Compound  Symmetry  Theory  Electron effective mass m* [m_0]
Tl2LaHoO6  P-6  ML-DFT (r2SCAN)  0.38
Li2SbAsO6  R3, #146  ML-r²SCAN+rVV10  0.52
Al12H14N2Se6S  C2/c, #15  ML-r²SCAN+rVV10  0.97
Hf(OH)Cl  C2/m, #12  ML-r²SCAN+rVV10  1.80
VAsO4  Pbcn  ML-DFT (r2SCAN)  3.1
CsRb7H8Se4S4  P-1, #2  ML-DFT (r2SCAN)  0.46
PrTm3S6  P2_1/m, #11  ML-r²SCAN+rVV10  0.66
Zn2GeTe4  Ama2, #40  ML-r²SCAN+rVV10  0.34
SrLaAuSe3  P2_1/m, #11  ML-r²SCAN+rVV10  0.34
K3OCl  P6_3/mmc, #194  ML-r²SCAN+rVV10  0.45
Rb6Li2Sn3Hg4Br18F4  Pm, #6  ML-r²SCAN+rVV10  0.73
Nb2AsO6F  P-42m, #111  ML-DFT (r2SCAN)  1.14
Fe7NiBr14F4  R3, #146  ML-r²SCAN+U  20.2
Bi2SiO5  C2/c  ML-DFT (r2SCAN)  0.90
Cs2CeAg2S4  P-42m, #111  ML-r²SCAN+rVV10  28
FrAgCl2  R-3m, #166  ML-r²SCAN+rVV10  0.44
Sr3TaP3O  Pnma, #62  ML-r²SCAN+rVV10  0.92
SrCu2SiSe3S  P1, #1  ML-r²SCAN+rVV10  0.33
Al3TlBRh3O12  I4/mmm, #139  ML-r²SCAN+rVV10  1.01
Hg4AsI5  C2/m, #12  ML-DFT (r2SCAN)  0.249
SrHgH8C10N4O10  Cm, #8  ML-r²SCAN+rVV10  4.8
RbIr(SO4)2  C2/m  ML-DFT (r2SCAN)  1.98
NaCaLaH6  P3, #143  ML-DFT (r2SCAN)  1.19
CoSc6Br10  P6_3cm, #185  ML-r²SCAN+rVV10  13.9